Surrogate-model predictions for known or invented materials (not first-principles results):

ML-HSE06 run on InSnSiN3 (space group No. 173) finished: predicted E_g = 2.13 eV
ML-HSE06 run on BaPdC2 (barium palladium carbide) (space group No. 3) finished: predicted E_g = 1.00 eV
ML-HSE06 run on CaAs2Se4 (space group No. 155) finished: predicted E_g = 1.46 eV
ML-HSE06 run on Ni3NbO4(AsO4) (space group C2/m) finished: predicted E_g = 4.26 eV
ML-HSE06 run on LaMoPdSn2 intermetallic (space group No. 11) finished: predicted E_g = 0.00 eV
ML-HSE06 run on Ag3Bi4O12 (space group R-3) finished: predicted E_g = 0.00 eV
ML-HSE06 run on Zn4GaAl5Se12 (zinc gallium aluminum selenide) (space group No. 1) finished: predicted E_g = 3.00 eV
ML-HSE06 run on C14H20N6NiTa4 (space group P-1) finished: predicted E_g = 2.64 eV
ML-G0W0 with spin-orbit coupling run on Zn2OTe (space group No. 122) finished: predicted E_g = 1.25 eV
ML-HSE06 run on TlCrIn2Cl6 (space group R-3) finished: predicted E_g = 2.44 eV
ML-HSE06 run on Y2PoSe2 (space group No. 71) finished: predicted E_g = 1.88 eV
ML-HSE06 run on Sr10N5Br4Cl (space group No. 166) finished: predicted E_g = 2.88 eV
ML-HSE06 run on C20H14Ni (space group No. 2) finished: predicted E_g = 2.47 eV
ML-HSE06 run on AgTaTe4 (silver tantalum telluride) (space group No. 2) finished: predicted E_g = 0.00 eV
ML-HSE06 run on CdBiGaTiO6 (space group No. 99) finished: predicted E_g = 3.26 eV
ML-HSE06 run on Zn6Co3B3N10 (space group No. 1) finished: predicted E_g = 1.33 eV